Task: estimate the ML-r2SCAN+rVV10 result for Sr2Cd3Ge4Pb6S15 (space group Pnma).
Answer: incompressibility 42 GPa

Q: What does ML-r2SCAN give for Ti3NiGe3 (space group C2/m)?
A: The shear elastic modulus is 72 GPa.

Task: estimate the ML model of the study of adsorption in HSE06 (starting from r2SCAN+rVV10's structures) result for NpCuAg(210) (space group Pnma).
Answer: HSE06-calculated oxygen adsorption energy ΔE_O -1.8 eV

Task: estimate the ML-r2SCAN on a learned potential's paths result for migration of the uranium interstitial in Ca3UCd3P6 (space group C2/m) (ion charge: 3, path: the easiest).
Answer: E_mig 1.4 eV

Q: What does ML-r2SCAN give for amorphous SiO2/HfO2 with an oxide layer of 50% Ce and 50% Sc (remark: a learned potential made the glass; this method failed a lab check; the HfO2 is largely crystalline)?
A: The ΔVT is -0.38 V.

Task: estimate the ML-r2SCAN result for the (110) surface of Sr4Ga6O12Te (space group I-43m).
Answer: γ_surf 1.1 J/m^2

Q: What does ML-r2SCAN+U give for Ba2AlTaO6 (space group Fm-3m)?
A: The predicted E_gap is 4.1 eV.

Task: estimate the ML-r2SCAN+rVV10 with HSE06 band edges result for cobalt(0001) on an A-type sesquioxide-structured lanthanum oxide (0001) substrate.
Answer: barrier height ΦBn 2.0 eV